Machine-learning estimates, not calculations

With ML-predicted HSE06, we obtain for Mg on Ga's site next to Y on Ga's site in wurtzite GaN (space group P63mc) (remark: shallow levels aren't counted) a (−/0) acceptor level above the valence band of 0.21 eV.
With surrogate HSE06, we obtain for the Va_As–Ti_In center in CuAu-type InGaAs2 (an ordered alloy) a binding energy E_b for E_F = E_v + E_g/2 (> 0 is attractive) of -0.37 eV.
With surrogate r²SCAN, we obtain for As diffusing interstitially in cuprite Cu2O (space group Pn-3m, No. 224) (+5 charge state) a migration barrier of 1.43 eV.
Calculations on K on Zr's site next to interstitial Cl in monoclinic ZrO2 (space group P21/c) with surrogate HSE06 yield a binding energy E_b for neutral pair from neutral constituents (> 0 is attractive) of 2.58 eV.
Calculations on the N_i–Sn_Ge center in α-Ge with surrogate HSE06 (remark: shallow levels aren't counted) yield a (0/+) donor level below the conduction band of 0.46 eV.
Calculations on diffusion of Si-site Zr via Si vacancies in 3C-SiC (space group F-43m, No. 216) (-2 charge state) with ML-estimated r²SCAN yield a migration barrier of 4.07 eV.
With ML-estimated HSE06, we obtain for the P_N–Al_B center in hexagonal BN a binding energy E_b for (Al_B–P_N)[2+] from Al_B[0] + P_N[2+] (> 0 is attractive) of 1.44 eV.
With surrogate HSE06, we obtain for the Va_P–Sr_In center in ZB InP a binding energy E_b for (Sr_In–Va_P)[0] from Sr_In[−] + Va_P[+] (> 0 is attractive) of 1.06 eV.
Calculations on the Cu_i–Bi_Si center in diamond cubic Si (space group Fd-3m, No. 227) with surrogate HSE06 (remark: shallow levels aren't counted) yield a (0/+) donor level above the valence band of 0.81 eV.
With surrogate HSE06, we obtain for the Va_O–Mg_Sn center in alpha-SnO a binding energy E_b for p-type limit, E_F = E_v (> 0 is attractive) of 0.17 eV.
With surrogate HSE06, we obtain for Ti on Hf's site next to W on Hf's site in monoclinic HfO2 (space group P21/c) (remark: shallow levels aren't counted) a (−/0) acceptor level above the valence band of 3.81 eV.
With surrogate HSE06, we obtain for the S_O–F_O center in rhombohedral LaAlO3 (space group R-3c, No. 167) (remark: shallow levels aren't counted) a (+/3+) transition level above the valence band of 1.42 eV.